| Compound | Symmetry | System | Theory | Remark | Result |
|---|---|---|---|---|---|
| alpha-BaSn(PO4)2 | - | Se on the P site (SeP) | an ML model of the study of a defect (r2SCAN, against HSE06's band edges) | further charges may be stable | defect's formation energy in mid-gap, under the growth that favours it 1.39 eV |
| BN | #160 | native N interstitial (N_i), under the most favorable growth conditions for the defect | ML-r2SCAN with HSE06 band edges | further charges may be stable | formation energy with Fermi level in mid gap 6.06 eV |
| Sr2Sc2O5 | #12 | Mg on the Sc site (MgSc) | an ML model of the study of a defect (r2SCAN, against HSE06's band edges) | further charges may be stable | defect's formation energy in mid-gap, under the growth that favours it -0.28 eV |
| CsGdS4 | #125 | vacant Gd site (VGd), under the most favorable growth conditions for the defect | ML-r2SCAN+rVV10 with HSE06 band edges | further charges may be stable | formation energy with Fermi level in mid gap 1.09 eV |
| BaTi6O13 | #2 | Pb on the Ti site (PbTi) | an ML model of the study of a defect (r2SCAN, against HSE06's band edges) | further charges may be stable | defect's formation energy in mid-gap, under the growth that favours it 1.78 eV |
| CaP2S9 | #111 | F on the S site (FS), under the most favorable growth conditions for the defect | ML-r2SCAN with HSE06 band edges | further charges may be stable | formation energy with Fermi level in mid gap 1.29 eV |
| ZnMoWO6 | #2 | Fe on the Zn site (FeZn), under the most favorable growth conditions for the defect | ML-r2SCAN+rVV10 with HSE06 band edges | further charges may be stable | formation energy with Fermi level in mid gap 0.21 eV |
| SrY2O4 | #227 | Ca on the Y site (CaY), under the most favorable growth conditions for the defect | ML-r2SCAN with HSE06 band edges | further charges may be stable | formation energy with Fermi level in mid gap -0.09 eV |
| CsTbZnSe3 | Cmcm | Zr on Tb's site, in the growth that favours it most | ML-r2SCAN+rVV10 with HSE06 band edges | further charges may be stable | formation energy with Fermi level in mid gap 0.02 eV |
| Cs3Ag3Ta2S8 | #5 | Ag-on-Ta antisite (AgTa), under the most favorable growth conditions for the defect | ML-r2SCAN+rVV10 with HSE06 band edges | further charges may be stable | formation energy with Fermi level in mid gap 1.97 eV |
| CsBi2CuS4 | #36 | vacant S site (VS), under the most favorable growth conditions for the defect | ML-r2SCAN+rVV10 with HSE06 band edges | further charges may be stable | formation energy with Fermi level in mid gap 0.84 eV |
| Cd3BeTe4 | #121 | Ni on the Cd site (NiCd), under the most favorable growth conditions for the defect | ML-r2SCAN+rVV10 with HSE06 band edges | further charges may be stable | formation energy with Fermi level in mid gap 0.83 eV |
| olivine-type Ca2SiSe4 | - | H interstitial defect (H_i), under the most favorable growth conditions for the defect | ML-r2SCAN+rVV10 with HSE06 band edges | further charges may be stable | formation energy with Fermi level in mid gap 1.74 eV |
| SiO2 | #15 | H interstitial defect (H_i) | an ML model of the study of a defect (r2SCAN, against HSE06's band edges) | further charges may be stable | defect's formation energy in mid-gap, under the growth that favours it 1.98 eV |
| LaYMgO4 | #14 | native O interstitial (O_i), under the most favorable growth conditions for the defect | ML-r2SCAN with HSE06 band edges | further charges may be stable | formation energy with Fermi level in mid gap 0.64 eV |
| Mg2SiO4 | #74 | Al on the Mg site (AlMg) | an ML model of the study of a defect (r2SCAN, against HSE06's band edges, with one trapped carrier's self-interaction removed) | further charges may be stable | defect's formation energy in mid-gap, under the growth that favours it 0.27 eV |
| C7H7NO3 | P-1, #2 | Er-on-H substitution, under the most favorable growth conditions for the defect | ML-r2SCAN with HSE06 band edges | further charges may be stable | formation energy with Fermi level in mid gap 3.99 eV |
| ordered Mg0.5Zn0.5Te | #8 | vacant Te site (VTe), under the most favorable growth conditions for the defect | ML-r2SCAN+rVV10 with HSE06 band edges | further charges may be stable | formation energy with Fermi level in mid gap 2.54 eV |
| Ba4Ti3O10 | Fmm2 | interstitial As | an ML model of the study of a defect (r2SCAN, against HSE06's band edges) | further charges may be stable | defect's formation energy in mid-gap, under the growth that favours it 3.49 eV |
| Ag10Si3S11 | #2 | vacant Ag site (VAg), under the most favorable growth conditions for the defect | ML-r2SCAN with HSE06 band edges | further charges may be stable | formation energy with Fermi level in mid gap -0.12 eV |
| Cs8Zn3BeTi4O16 | #6 | Sb on the Cs site (SbCs) | an ML model of the study of a defect (r2SCAN, against HSE06's band edges) | further charges may be stable | defect's formation energy in mid-gap, under the growth that favours it 1.66 eV |
| BeAlAsTe | #29 | C on the As site (CAs) | an ML model of the study of a defect (r2SCAN, against HSE06's band edges) | further charges may be stable | defect's formation energy in mid-gap, under the growth that favours it 1.01 eV |
| ZnP4 | #92 | S on the P site (SP), under the most favorable growth conditions for the defect | ML-r2SCAN with HSE06 band edges | further charges may be stable | formation energy with Fermi level in mid gap 1.12 eV |
| Ba3SnO4 | Pmn21 | interstitial Fe | an ML model of the study of a defect (r2SCAN, against HSE06's band edges, with one trapped carrier's self-interaction removed) | further charges may be stable | defect's formation energy in mid-gap, under the growth that favours it 2.58 eV |